Estimates for ideal, clean interfaces

Crystal & Method & Work of separation [J/m2] \\
\hline
tetragonal Rb2CaH4(001)/cubic BaSnO3(100) interface & ML-predicted r²SCAN+rVV10 & 1.17 \\
tetragonal CoGa3(001)/hexagonal Zr5Al3C(10-10) interface & ML-predicted r²SCAN+rVV10 & 3.15 \\
bcc Na(110)/α-W(100) interface & ML-predicted r²SCAN+rVV10 & 1.33 \\
I4/mcm Mo5Si3(110) on Pm-3m SrMg(110) & ML-predicted r²SCAN+rVV10 & 2.16 \\